- CsK3Rb4Pb4S12 (I-4): ML-r²SCAN shear modulus μ 7.4 GPa
- InP0.25As0.75/InP0.375As0.625 interface, pseudomorphic on AlAs0.25Sb0.75(001): ML-HSE06 + SOC (remark: this method failed a lab check) valence band discontinuity ΔEv (positive if higher in InAs0.75P0.25) 0.05 eV
- AlGaSc2Te4 (I-4), N-for-Te substitution (N_Te), growth conditions giving the lowest defect formation energy: ML-r²SCAN+rVV10 with HSE06 band edges (remark: further charges may be stable) formation energy with the Fermi level at midgap 2.17 eV
- Mg3SbSr4 (I-4m2): ML-r²SCAN predicted bandgap energy 0.00 eV
- K8CdZn7As8 (P-6m2): ML-r²SCAN+rVV10 mh* 0.46 m_0
- Ag2AsO6V (P-1), Mn-for-As substitution (Mn_As): ML-r²SCAN with HSE06 band edges (remark: further charges may be stable) (1+/0) donor level above the valence band 0.55 eV
- K0.5Ag0.5Nb0.75Sb0.25O3/LaY0.75Sc0.25O3 interface, pseudomorphic on LaInO3(001): an ML model of a dielectric-dependent hybrid + SOC (remark: this method failed a lab check) conduction band discontinuity ΔEc (positive if higher in LaSc0.25Y0.75O3) 3.66 eV
- AsRhSe (P2_13), F-for-Se substitution (F_Se), growth conditions giving the lowest defect formation energy: ML-r²SCAN with HSE06 band edges (remark: further charges may be stable) formation energy with the Fermi level at midgap 1.58 eV
- P-phase copper(I) tetrathiomolybdate, As-for-S substitution (As_S), growth conditions giving the lowest defect formation energy: ML-r²SCAN+rVV10 with HSE06 band edges (remark: further charges may be stable) formation energy with the Fermi level at midgap 1.74 eV
- As4PSc5 (I4/m): ML-HSE predicted bandgap energy 0.00 eV
- AlF6HgTl (Imma), F vacancy (V_F): ML-r²SCAN with HSE06 band edges (remark: further charges may be stable) (0/1-) acceptor level above the valence band 3.48 eV
- Ba(110) coating on Sr-terminated SrVO3(001): ML-r²SCAN+rVV10 (remark: this method failed a lab check) work of separation 1.08 J/m2
- Ag5B2BiS6Se (P2_1), S-on-B antisite defect (S_B): ML-HSE (remark: further charges may be stable) (1+/0) donor level above the valence band 0.49 eV
- AgK2TaTe4 (Fddd), Ag vacancy diffusion, ion charge: 2, path: the easiest: ML-r²SCAN+rVV10 on a learned potential's paths migration energy barrier 0.88 eV
- Sc2Zn5Ni6BiPd6 (C2/m): ML-r²SCAN shear modulus μ 45.4 GPa
- ScNi2 on InAlAs2(001): ML-r²SCAN interfacial energy γ 0.18 J/m2
- amorphous B51Co49 oxynitride with 31% N: ML-r²SCAN+rVV10 (remark: a learned potential made the glass) volumetric mass density 3.59 g/cm3
- In0.1875Al0.125Ga0.6875As/Al0.6875Ga0.3125As0.875Sb0.125 on GaP(110): ML-HSE06 + SOC (remark: this method failed a lab check) valence band discontinuity ΔEv (positive if higher in In0.1875Al0.125Ga0.6875As) 0.14 eV
- Cu2FrRbTe2 (Cm): ML-HSE predicted bandgap energy 1.56 eV
- crystalline NbTaN2 on amorphous HfO2: ML-r²SCAN (remark: a learned potential made the glass; this method failed a lab check) gate electrode EWF 4.49 eV
- AmBa2NpO6 (P2_12_12_1): ML-r²SCAN (remark: without LO-TO splitting) maximum zone-center phonon frequency (no LO-TO splitting) 646 cm⁻¹
- In4GeS4 (Pa-3), interstitial H: an ML model of the study of a defect (r²SCAN, against HSE06's band edges) (remark: further charges may be stable) ΔHf of the defect at EF = E_VBM + Eg/2 in its most favorable growth limit 0.75 eV
- KNb3O8 (potassium triniobate) (Cmcm), P-for-O substitution (P_O): ML-r²SCAN with HSE06 band edges (remark: further charges may be stable) (1+/0) donor level above the valence band 2.94 eV
- FMgSbSr (P4/nmm), Ni-for-Mg substitution (Ni_Mg): ML-r²SCAN with HSE06 band edges (remark: further charges may be stable) (0/1-) acceptor level above the valence band 0.72 eV